formula & space group & case & theory & remark & result \\
\hline
bilayer GeP2S6 & - & - & ML-r2SCAN+rVV10 & this method failed a lab check & ideal work of separation 0.26 J m⁻² \\
amorphous Si67Sc33 oxide & - & - & ML-r2SCAN meta-GGA & a learned potential made the glass & formation energy per atom -3.1 eV atom⁻¹ \\
Ba2SrGa18Co3 & R3m & - & ML-r2SCAN meta-GGA & - & bare plasma frequency ωpl 2.6 eV \\
Ga2Pt7Sc4 & P4332 & - & ML-r2SCAN meta-GGA & - & shear modulus μ 60 GPa \\
β-Al0.5In0.25Ga1.25O3/β-(Al0.75Ga0.25)2O3 interface grown on β-Al0.5In0.25Ga1.25O3(010) & - & - & an ML model of a dielectric-dependent hybrid with spin–orbit coupling & this method failed a lab check & valence band offset of β-Al0.5In0.25Ga1.25O3 with respect to β-Al1.5Ga0.5O3 0.2 eV \\
ZrSi2(010)/ZnP2(001) Schottky contact & - & - & ML-r2SCAN+rVV10 with HSE06 band edges & this method failed a lab check & Schottky barrier to the conduction band 0.8 eV \\
In2CTe & I-42d & temperature: 300 & ML-r2SCAN meta-GGA & - & κL (avg., isotopically pure, 300 K, r2SCAN-BTE) 9 W/mK \\
Mg3Zn9Al2 & P4/n & - & ML-r2SCAN meta-GGA & - & predicted band gap 0.0 eV \\